* InAs<sub>1−x</sub>P<sub>x</sub> (x = 0.625)/Al<sub>0.125</sub>Ga<sub>0.875</sub>As<sub>0.3125</sub>Sb<sub>0.6875</sub> heterojunction on a (110) GaSb substrate: ML-HSE06+SOC (remark: this method failed a lab check) electron barrier from the first layer into the second 0.4 eV
* crystalline Nb3Ag on amorphous HfO2 with 7 O/nm² between them: ML-r2SCAN (remark: a learned potential made the glass) unrelaxed work of separation 2.7 J/m²
* amorphous Al48La29Ta11Si12 oxide: an ML model of a learned potential density 4.7 g/cm³
* glassy Se<sub>0.86</sub>As<sub>0.09</sub>Ge<sub>0.05</sub>: ML-HSE06 (remark: a learned potential made the glass) predicted gap without tail states 2.2 eV
* Pd<sub>3</sub>Hf<sub>2</sub>Ba<sub>2</sub>O<sub>12</sub> [C2/m, No. 12], at a temperature of 300 K: ML-r2SCAN isotopically pure lattice thermal conductivity 9 W/(m K)
* ZnO(10-10)/TiGe<sub>2</sub> interface: ML-r2SCAN with HSE06 band edges (remark: this method failed a lab check) electron barrier -0.3 eV
* C2/m TaAs<sub>2</sub>(100) on P2<sub>1</sub>/c Ba<sub>3</sub>As<sub>14</sub>(011), coincidence cell 2: ML-r2SCAN+rVV10 with HSE06 band edges (remark: this method failed a lab check) electron barrier 0.9 eV
* NiPTe [Pca2<sub>1</sub>, No. 29]: ML-r2SCAN shear modulus 55 GPa